Properties predicted by machine learning for known or invented materials

With ML-r²SCANh, we obtain for tetragonal francium neptunium oxide (Fr4NpO5) in No. 79 a static dielectric constant ε0 of 12.

With ML-r²SCAN, we obtain for arsenopyrite-type AsFeSe a static dielectric constant ε0 of 33.

Calculations on orthorhombic Cu3S3SeV in No. 36 with ML-r²SCAN and r²SCAN+rVV10 yield a static dielectric constant ε0 of 8.

With ML-PBE0, we obtain for Y2Hf3Ta2TiPb2O18 in Pc a static dielectric constant ε0 of 55.

Calculations on triclinic BaF10FeMgV in No. 1 with ML-PBEsol+U yield a static dielectric constant ε0 of 9.

Calculations on orthorhombic barium zinc oxide (BaZn2O3) in No. 36 with ML-HSE06 yield a static dielectric constant ε0 of 12.

With ML-r²SCAN and HSE06, we obtain for triclinic CaCrLi4O12V5 in No. 1 a static dielectric constant ε0 of 16.

With ML-r²SCAN, we obtain for triclinic Au7ClO15Sb7Sc in No. 2 a static dielectric constant ε0 of 14.

With ML-r²SCAN+U, with HSE06's ε∞, we obtain for monoclinic nickel manganese aluminum oxide (NiMnAl2O6) in No. 14 a static dielectric constant ε0 of 13.

With ML-r²SCAN+U and HSE06, we obtain for hexagonal CF2O6SiY2 in No. 189 a static dielectric constant ε0 of 10.

Calculations on rhombohedral zinc manganese tungsten oxide (Zn2MnWO6) in No. 146 with ML-r²SCAN+U and HSE06 yield a static dielectric constant ε0 of 27.

Calculations on tetragonal barium tin oxide (Ba3Sn2O7) in No. 139 with ML-r²SCAN yield a static dielectric constant ε0 of 17.

Calculations on Th7ZrTi2O20 in P-1 with ML-r²SCAN yield a static dielectric constant ε0 of 27.

Calculations on orthorhombic barium indium oxide (Ba2In2O5) in No. 46 with ML-r²SCANh yield a static dielectric constant ε0 of 14.

With ML-r²SCAN+U and HSE06, we obtain for monoclinic CdCuF12Fe2Na2 in No. 15 a static dielectric constant ε0 of 7.

Calculations on NaLiTi4O9 in C2/m with ML-r²SCAN yield a static dielectric constant ε0 of 26.

With ML-r²SCAN, we obtain for monoclinic C2H12ClNNa2O8P2 in No. 11 a static dielectric constant ε0 of 5.1.

Calculations on Cs4Ba3SrO6 in P-3m1 with ML-r²SCANh yield a static dielectric constant ε0 of 22.

With ML-PBE0, we obtain for monoclinic Ba2N2O2W in No. 14 a static dielectric constant ε0 of 14.

With ML-r²SCAN, we obtain for monoclinic F6GeMg3Te2 in No. 5 a static dielectric constant ε0 of 9.

Calculations on LuCuZnTe3 in C2/m with ML-r²SCAN and r²SCAN+rVV10 yield a static dielectric constant ε0 of 15.

Calculations on monoclinic BiF24Gd2K3Sr6 in No. 4 with ML-r²SCAN yield a static dielectric constant ε0 of 9.

Calculations on triclinic copper zinc oxide (Cu3ZnO4) in No. 2 with ML-r²SCAN yield a static dielectric constant ε0 of 13.

With ML-r²SCAN+U and HSE06, we obtain for monoclinic InO7Si2Y in No. 12 a static dielectric constant ε0 of 9.